Output of a DFT surrogate for real and hypothetical materials

crystal & symmetry & functional & σ_abs/V for a small spherical nanoparticle in water at λ = 700–1350 nm [μm²/μm³] \\
\hline
CaPt2Ga7 & No. 139 & ML-DFT-r2SCAN & 4.07 \\
Sc3Si15Sn2Ir20 & C2/m & ML-DFT-r2SCAN & 4.85 \\
Zr2Pd6Pt & No. 12 & ML-DFT-r2SCAN & 4.57 \\
Ca4In28Ir7Rh & No. 12 & ML-DFT-r2SCAN & 4.99 \\
Nb12Fe3Sn4PdPt & No. 189 & ML-DFT-r2SCAN & 3.88 \\
YV9Ga2 & No. 123 & ML-DFT-r2SCAN & 3.95 \\
Ir2GaB & R-3m & ML-DFT-r2SCAN & 5.42 \\
MoCr5C5 & No. 12 & ML-DFT-r2SCAN & 3.95 \\
RhPdGa2 & No. 123 & ML-DFT-r2SCAN & 7.08 \\
Ti6SiTe2 & No. 189 & ML-DFT-r2SCAN & 4.16 \\
Mg6Pt2Cu & P-3m1 & ML-DFT-r2SCAN & 3.84 \\
YHf4Ir5 & No. 123 & ML-DFT-r2SCAN & 5.96 \\
Ca3RuInP4 & No. 8 & ML-DFT-r2SCAN & 4.84 \\
Mn2Pd5Ge & No. 55 & ML-DFT-r2SCAN & 3.60 \\
ScMg3Au2 & Pmc21 & ML-DFT-r2SCAN & 3.87 \\
BaMg2Sc3Pd10 & No. 11 & ML-DFT-r2SCAN & 5.87 \\